Approximate values: calculated results with some random noise added.

Within approximate r²SCAN+rVV10, the interfacial work of separation for P-3m1 HfSe2(0001) on Fm-3m KBr(100) comes to 0.06 J m-2.
The value we adopt for the approximate HSE06 metastable (2-/3-) thermodynamic transition level below the conduction band edge of the Va(Zn)–Va(Zn) pair in wurtzite zinc(II) oxide (P63mc, hexagonal) is about 1.24 eV.
The approximate HSE06 + SOC value of the barrier height for electrons going from Si0.03125Ge0.96875 to ZnS0.375Se0.625 for the Si1−xGex (x = 0.96875)/ZnS1−xSex (x = 0.625) heterojunction, strained to Ge (110) (remark: this method failed a lab check: barrier for electrons) is about -0.3 eV.
This section concerns the Va(O)–Ga(Mg) pair in rocksalt magnesia, whose binding energy of the complex for (Ga(Mg)-Va(O))^••• from Ga(Mg)^• + Va(O)^•• (isolated defects minus complex) in approximate PBE0 is -0.6 eV.
According to approximate PBE0, the metastable (1+/0) thermodynamic transition level above the valence band edge for F(O) in α-quartz germania equals about 5.1 eV.
We report the approximate r²SCAN+rVV10 with HSE06 band edges p-SBH for the orthorhombic Mo2C(010)/cubic AlP(110) interface (remark: this method failed a lab check: a barrier's change between two metals on one substrate) as 1.7 eV.
